# Properties predicted by machine learning for real and hypothetical materials (not calculations)

crystal; symmetry; method; refractive index
Gd2CuO4; I4/mmm; ML-HSE06, on the structure from r2SCAN+U, of the electrons alone, at long wavelengths; 2.18
AgAsO3; C2/m; ML-r2SCAN; 2.12
barium cuprate; I41/amd; ML-HSE06; 2.11
Cd3SbO4(BO3); Pna21; ML-r2SCANh, of the electrons alone, at long wavelengths; 1.93
La2YScAl2F18; P-1; ML-HSE06, on the structure from r2SCAN+U, of the electrons alone, at long wavelengths; 1.478
Lu7V3ZnGaO19; Imma; ML-HSE06, on the structure from r2SCAN, of the electrons alone, at long wavelengths; 2.08
InCrO4; I41/a; ML-HSE06, on the structure from r2SCAN+U, of the electrons alone, at long wavelengths; 2.26
Ge3(PO4)H3; P1; ML-HSE06; 1.80
ordered PbZr0.625Ti0.375O3; Pm; ML-HSE06; 2.32
manganese(II) hexafluoroarsenate; I-42d; ML-r2SCAN+U and HSE06; 1.379
Cd3Sn2Pt9O16; P4/n; ML-HSE06; 2.70
CaZnF4; I41/a; ML-HSE06; 1.472
ordered Na0.5Cs1.5O; Ibam; ML-r2SCAN; 1.93
cesium magnesium chloride; Pm-3m; ML-HSE06; 1.70
mercury pyroantimonate; Imma; ML-HSE06; 2.11
ordered KRb0.75Na0.25Se; Pnma; ML-HSE06; 1.83
AgRhO2; P63/mmc; ML-HSE06; 2.74
BaMo8O16; P-1; ML-PBEsol+U; 2.98
ordered Zn0.5Hg0.5SiAs2; I-4; ML-r2SCAN; 3.61
HfTeO5; P-1; ML-HSE06, of the electrons alone, at long wavelengths; 1.97
Ho2Co(SeO4)2(RuO3)2; P-1; ML-HSE06; 2.05
Tl2SnO3; C2/m; ML-HSE06; 2.44
strontium pyroarsenate; Imma; ML-r2SCAN; 1.97
ScCo2O5; Pbam; ML-r2SCAN+U and HSE06; 2.65
Li3LaTi2Ta2O12; Pn-3; ML-HSE06, of the electrons alone, at long wavelengths; 2.22
ScIn4AuN6; P21; ML-r2SCAN; 2.75
Er3BC3; P63/mmc; ML-HSE06; 2.84
Ni2FeNbO6; R3; ML-HSE06; 2.30
Er2Cu(GeO4)2(TeO3)2; P-1; ML-r2SCAN and HSE06; 1.90
GaScO3; Pnma; ML-HSE06, of the electrons alone, at long wavelengths; 2.03
CsRbCa2In2O6; P-1; ML-r2SCAN and HSE06; 1.81
Cs5V2Nb3O10F10; Pc; ML-r2SCAN, of the electrons alone, at long wavelengths; 1.80